Estimates for ideal, clean interfaces

tetragonal MnIr(110) with a hexagonal LiPd(0001) overlayer by ML-r2SCAN+rVV10 => work of separation 3.72 J m⁻²
I4/mmm NbGa3(001) on P4/mmm MnPd(101) by ML-r2SCAN+rVV10 => work of separation 3.18 J m⁻²
Fm-3m Cu(111) on R-3m CuInO2(01-12) by ML-r2SCAN+rVV10 (remark: this method failed a lab check: work of separation) => work of separation 1.46 J m⁻²
tetragonal Cr5B3(112) with a rhombohedral Pd20Te7(01-12) overlayer by ML-r2SCAN+rVV10 => work of separation 3.71 J m⁻²
P4132 Ta3Al2C(100) on I41/a HfGeO4(001) by ML-r2SCAN+rVV10 (remark: this method failed a lab check: work of separation) => work of separation 2.38 J m⁻²
P6/mmm NbB2(10-11) on Pm-3n Cr3Si(100) by ML-r2SCAN+rVV10 => work of separation 4.17 J m⁻²
cubic PdSb2(100) with a cubic TaN(100) overlayer by ML-r2SCAN+rVV10 => work of separation 1.21 J m⁻²
trigonal Hf2N2S(0001) with a cubic BP(111)B overlayer by ML-r2SCAN+rVV10 => work of separation 1.24 J m⁻²